Machine-learning estimates, not calculations

[ML-estimated HSE06] SiC in No. 186, vacancy-mediated magnesium diffusion on the silicon sublattice, 4H, -1 charge state: migration barrier = 4.57 eV
[estimated HSE06] theta-Al2O3 in C2/m, Lu on Al's site next to interstitial C: binding energy (positive if they attract) (Fermi level at mid-gap) = 0.37 eV
[ML-estimated HSE06] HfO2 (hafnium oxide) in No. 29, Nb_Hf–H_i: binding energy (positive if they attract) (Nb_Hf(+1) + H_i(+1) → Nb_Hf–H_i(+2)) = -0.06 eV
[ML-estimated HSE06] HfZrO4 (hafnium zirconium oxide) in No. 7, Mg_Hf–Ta_Zr, ordered alloy (remark: shallow levels aren't counted): transition level above valence band (-2/-3) = 5.4 eV